A fitted model's guesses for possibly hypothetical materials:

ML-r2SCAN with HSE06 band edges run on zinc-blende Sn0.5Si0.5, Vac_Sn center, at the defect's most favorable μ limit (remark: further charges may be stable) finished: ΔHf (EF = E_VBM + Eg/2) = 2.94 eV
ML-r2SCAN+rVV10 with HSE06 band edges run on Ba2GeSiP4 (Cmc21), Co_Ge center, at the defect's most favorable μ limit (remark: further charges may be stable) finished: ΔHf (EF = E_VBM + Eg/2) = 1.85 eV
an ML model of the study of a defect (r2SCAN, against HSE06's band edges, with one trapped carrier's self-interaction removed) run on NaTlPtO4 (Imma), Al_Tl center (remark: further charges may be stable) finished: defect formation energy at mid-gap under the most favorable growth conditions = 0.74 eV
ML-r2SCAN+rVV10 with HSE06 band edges run on AgIn2AsTe2 (I-4m2), Mn_In center, at the defect's most favorable μ limit (remark: further charges may be stable) finished: ΔHf (EF = E_VBM + Eg/2) = 0.62 eV
ML-r2SCAN with HSE06 band edges run on BaHfN2 (I-42d), Hf_N center, at the defect's most favorable μ limit (remark: further charges may be stable) finished: ΔHf (EF = E_VBM + Eg/2) = 4.53 eV
ML-r2SCAN with HSE06 band edges run on ZnSiAsP (Cc), P vacancy, in the growth that favours it most (remark: further charges may be stable) finished: ΔHf (EF = E_VBM + Eg/2) = 2.54 eV
ML-r2SCAN with HSE06 band edges run on NASICON-type NaHf2(AsO4)3, Mg_Na center, at the defect's most favorable μ limit (remark: further charges may be stable) finished: ΔHf (EF = E_VBM + Eg/2) = 1.26 eV
ML-r2SCAN with HSE06 band edges run on BaCuScS3 (Cmcm), Tb substituting for Cu, in the growth that favours it most (remark: further charges may be stable) finished: ΔHf (EF = E_VBM + Eg/2) = 2.41 eV
ML-r2SCAN+rVV10 with HSE06 band edges run on InSbSe (Cm), As on Se's site, in the growth that favours it most (remark: further charges may be stable) finished: ΔHf (EF = E_VBM + Eg/2) = 0.60 eV
an ML model of the study of a defect (r2SCAN, against HSE06's band edges) run on Sc3BSe6 (Cmc21), Cu_Sc center (remark: further charges may be stable) finished: defect formation energy at mid-gap under the most favorable growth conditions = 0.56 eV
ML-r2SCAN+rVV10 with HSE06 band edges run on Cs3Sb (P63/mmc), Sn_Sb center, at the defect's most favorable μ limit (remark: further charges may be stable) finished: ΔHf (EF = E_VBM + Eg/2) = 0.38 eV
ML-r2SCAN with HSE06 band edges run on KCa4(BO3)3 (Ama2), La_Ca center, at the defect's most favorable μ limit (remark: further charges may be stable) finished: ΔHf (EF = E_VBM + Eg/2) = -0.56 eV
ML-r2SCAN+rVV10 with HSE06 band edges run on Ba2BiInO5 (Cmc21), Y_Ba center, at the defect's most favorable μ limit (remark: further charges may be stable) finished: ΔHf (EF = E_VBM + Eg/2) = 0.84 eV
ML-r2SCAN+rVV10 with HSE06 band edges run on Se (P3121), As_Se center, at the defect's most favorable μ limit (remark: further charges may be stable) finished: ΔHf (EF = E_VBM + Eg/2) = 0.60 eV
ML-r2SCAN with HSE06 band edges run on MgTi2O2(PO4)2 (P21/c), titanium-site vanadium, at the defect's most favorable μ limit (remark: further charges may be stable) finished: ΔHf (EF = E_VBM + Eg/2) = -0.13 eV
ML-r2SCAN with HSE06 band edges run on YF3 (P63/m), Zr_Y center, at the defect's most favorable μ limit (remark: further charges may be stable) finished: ΔHf (EF = E_VBM + Eg/2) = -1.42 eV